Estimates only: a machine-learned model predicted what each named method would give, and no value below is a calculation or measurement. Some random noise has been added.

The ML-HSE06 hybrid DFT data give the binding energy of the complex (isolated defects minus complex) for neutral pair from neutral constituents for the Al-Al pair (Al_i–Al_i) in zinc-blende Si0.5Ge0.5 (ordered alloy phase) as 1.19 eV.
The predicted Eb (neutral pair from neutral constituents, positive means attraction) for the N(i)–N(i) complex in Ge, using ML-HSE06 hybrid DFT, is about 1.6 eV.
For a single C interstitial added to the vacancy-dopant cluster Bi2V in diamond-cubic Ge (Fd-3m), ML-HSE06 hybrid DFT gives the neutral-interstitial binding energy as 2.6 eV.
Within ML-HSE06 hybrid DFT, the stepwise interstitial binding energy for an interstitial Ni atom trapped by the dopant-decorated vacancy In4V in Ge (remark: all defects neutral) comes to about 1.1 eV.
The ML-HSE06 hybrid DFT prediction for the total binding energy (neutral cluster relative to all its separate neutral parts, positive if bound) of a vacancy decorated with two In and one Sb on adjacent substitutional sites in Si-I is 4.84 eV.
The table lists the ML-HSE06 hybrid DFT interstitial trapping energy for one H atom in an interstitial position attached to a vacant site bordered by three Ga in substitutional positions in diamond-cubic germanium (remark: all defects neutral) as 2.4 eV.
The ML-HSE06 hybrid DFT number for the association energy (neutral pair from neutral constituents, positive if bound) of Cu(i)–Pt(Ge) in diamond-cubic germanium (Fd-3m, no. 227) is about 1.39 eV.
For the defect in α-germanium made by adding an interstitial Cl atom to the vacancy-centred S3V cluster, ML-HSE06 hybrid DFT gives the trap binding energy (last interstitial only, all species neutral, positive if trapped) as 3.3 eV.
Note on an extra O atom between lattice sites attached to the vacancy-dopant cluster SV in diamond-cubic germanium (Fd-3m, #227): attachment energy (one extra neutral interstitial joining a neutral cluster, positive if bound) with ML-HSE06 hybrid DFT is 1.5 eV.
For Ga on Ge's site next to interstitial S in diamond-cubic Ge (Fd-3m), the ML-HSE06 hybrid DFT binding energy (positive if they attract) (between neutral defects) is 0.6 eV.
The ML-HSE06 hybrid DFT number for the binding energy (positive if they attract) (between neutral defects) of interstitial N next to interstitial Ru in zinc-blende SiGe (F-43m, an ordered alloy) is 1.7 eV.
Based on ML-HSE06 hybrid DFT, the incremental binding energy (separate cluster and interstitial minus the combined complex, all neutral) for a single N interstitial attached to a vacant site bordered by one Be in substitutional positions in Si is estimated at about 4.3 eV.
For the magnesium–copper complex (Mg_Ge–Cu_i) in diamond-cubic Ge, the association energy (neutral pair from neutral constituents, positive = bound) at the ML-HSE06 hybrid DFT level of theory is 1.3 eV.
The entry for an extra B atom between lattice sites trapped by the vacancy-dopant cluster P4V in α-germanium records the ML-HSE06 hybrid DFT interstitial trapping energy (energy before capture minus energy after, neutral charge states throughout) as about 2.7 eV.
For Hf on Ge's site next to Re on Ge's site in diamond-cubic Ge (Fd-3m), ML-HSE06 hybrid DFT gives the pair binding energy for neutral defects (isolated defects minus complex) as 1.1 eV.
Note on the defect in Ge made by adding one Ni atom in an interstitial position to a vacancy whose nearest neighbours include three In: trapping energy (energy released when the neutral cluster binds one more neutral interstitial) with ML-HSE06 hybrid DFT is about 1.34 eV.
The binding energy (positive if they attract) (between neutral defects) that ML-HSE06 hybrid DFT assigns to H_Si–Ta_i in zinc-blende Si0.5Ge0.5 (F-43m, compositionally ordered alloy) is 2.8 eV.
